Predictions of a model fitted to DFT for real and hypothetical materials (not first-principles results):

With ML-r2SCAN with HSE06 band edges, we obtain for a Hf antisite on the La site (Hf_La) in monoclinic lanthanum hafnium oxide in C2/m, monoclinic (remark: further charges may be stable) a transition level above valence band (+1/0) of 5.25 eV.

With ML-HSE, we obtain for Li at the Zn position (Li_Zn) in cubic Mg3ZnTe4 in P-43m, cubic (remark: further charges may be stable) a transition level above valence band (+1/0) of 0.21 eV.

Calculations on the Y self-interstitial (Y_i) in monoclinic Y4Al2O9 in P21/c, monoclinic with ML-HSE (remark: further charges may be stable) yield a transition level above valence band (+1/0) of 5.40 eV.

With ML-r2SCAN with HSE06 band edges, we obtain for interstitial Li in LiGe4Os2H13 in P63/mmc (remark: further charges may be stable) a transition level above valence band (+1/0) of 2.94 eV.

With ML-r2SCAN with HSE06 band edges, we obtain for Rh at the Ga position (Rh_Ga) in monoclinic gallium sesquisulfide in Cc, monoclinic (remark: further charges may be stable) a transition level above valence band (+1/0) of 0.45 eV.

With ML-HSE, we obtain for Sc on Se's site in LaScSe3 in Pnma (remark: further charges may be stable) a transition level above valence band (+1/0) of 1.27 eV.

With ML-r2SCAN+rVV10 with HSE06 band edges, we obtain for a B antisite on the Se site (B_Se) in orthorhombic boron diselenide in Pnma, orthorhombic (remark: further charges may be stable) a transition level above valence band (+1/0) of 0.68 eV.

With ML-DD-RSH-CAM, we obtain for Al on Y's site in Y2Zr2O7 in Fd-3m (remark: further charges may be stable) a transition level above valence band (+1/0) of 1.51 eV.

Calculations on Nb on Hf's site in MgHf2O5 in Cmcm with ML-DD-RSH-CAM (remark: further charges may be stable) yield a transition level above valence band (+1/0) of 4.98 eV.

Calculations on a Ga antisite on the Se site (Ga_Se) in triclinic Ba3Al2Ga4Se12 in P-1, triclinic with ML-HSE (remark: further charges may be stable) yield a transition level above valence band (+1/0) of 1.71 eV.

Calculations on Sb at the Cd position (Sb_Cd) in tetragonal rubidium tetrachlorocadmate in I4/mmm, tetragonal with ML-DD-RSH-CAM (remark: further charges may be stable) yield a transition level above valence band (+1/0) of 4.64 eV.

Calculations on a vacancy on the Nb sublattice (V_Nb) in monoclinic ZnCNb2O8 in P2, monoclinic with ML-r2SCAN with HSE06 band edges (remark: further charges may be stable) yield a transition level above valence band (+1/0) of 1.04 eV.

Calculations on Hf at the Mn position (Hf_Mn) in rhombohedral MnIn2SnO6 in R-3, rhombohedral with ML-r2SCAN with HSE06 band edges (remark: further charges may be stable) yield a transition level above valence band (+1/0) of 2.16 eV.

Calculations on Ba at the K position (Ba_K) in monoclinic K5P3O10 in C2/c, monoclinic with ML-r2SCAN with HSE06 band edges (remark: further charges may be stable) yield a transition level above valence band (+1/0) of 5.83 eV.

With ML-DD-RSH-CAM, we obtain for a vacancy on the As sublattice (V_As) in rhombohedral CdGaAsO in R3m, rhombohedral (remark: further charges may be stable) a transition level above valence band (+1/0) of 0.86 eV.

Calculations on Au at the P position (Au_P) in orthorhombic In4AsP3 in Amm2, orthorhombic with ML-r2SCAN+rVV10 with HSE06 band edges (remark: further charges may be stable) yield a transition level above valence band (+1/0) of 0.28 eV.